1. Mn5Sn5Zn2 (001) surface in C2/m: ML-DFT (r2SCAN) surface energy σ 0.8 J m⁻²
2. BiW on amorphous ZrO2: ML-DFT (r2SCAN) (remark: a learned potential made the glass; this method failed a lab check) gate electrode EWF 4.3 eV
3. BaGeSi3O9 (11-20) surface in P-6c2, from the bulk band edges: ML-DFT (r2SCAN) IP 8.5 eV
4. Pr2CoC (112) surface in P4/mnc: ML-DFT (r2SCAN) surface energy σ 1.1 J m⁻²
5. Ni(111) on top of fluorite-structured BaF2(110): ML-r2SCAN+rVV10 with HSE06 band edges n-type Schottky barrier 3.7 eV
6. scheelite YPO4, phosphorus self-interstitial (P_i): ML-DD-RSH-CAM (remark: further charges may be stable) acceptor level (0/−1) above Ev 6.2 eV
7. MgSiN2 in Pna21, silicon-on-magnesium antisite defect (SiMg): ML-r2SCAN with HSE06 band edges (remark: further charges may be stable) acceptor level (0/−1) above Ev 4.8 eV
8. SrAuBi (0001) surface in P63/mmc: ML-r2SCAN+rVV10 workfunction 1.7 eV